ML estimates for materials that may not exist (not first-principles results)

According to ML-r²SCAN+rVV10, ordered Sn3AsTe1.5Se0.5 in C2/m, monoclinic has a plasma frequency of 4.5 eV. At the ML-r²SCAN, quasi-harmonic to first order level, Y2BAs3Ru4Rh3 in Immm, orthorhombic shows a mean linear thermal expansion at 300 K by r2SCAN of 8 10⁻⁶/K.